Values estimated by a neural network for known or invented materials (not simulated directly).

Crystal; Functional; Interfacial energy σ [J/m^2]
AlGaAs₂(001) covered by ScCo; ML-r²SCAN; 0.05
O-terminated diamond(111) covered by Mo₂N; ML-r²SCAN; -3.85
N-terminated diamond(001) covered by ZrZn₂; ML-r²SCAN; 1.82
GaN(0001̄) covered by PtSi; ML-r²SCAN; 1.09
AlAs(001) covered by Hf₅Ge₃; ML-r²SCAN; 0.64
AlGaN₂(101̄0) covered by TaC; ML-r²SCAN; 1.51
AlGaN₂(101̄0) covered by PtGe; ML-r²SCAN; 1.68
Ru on GaN(10-10); ML-r²SCAN; 2.88
SiGe(110) covered by Pt₃Ga; ML-r²SCAN; -0.79
diamond(001) covered by TiP; ML-r²SCAN; 3.99
4H-SiC(0001) covered by Er₃Si₅; ML-r²SCAN; 1.34
LaPb3 on InAlP2(001); ML-r²SCAN; -0.11
Si(110) covered by TiCu₂Al, with Sb segregation; ML-r²SCAN; 0.97
ZnTe(110) covered by PdCu; ML-r²SCAN; 0.50
PdGa on 4H-SiC(000-1); ML-r²SCAN; 1.78
Ge(110) covered by NiSi₂; ML-r²SCAN; 0.85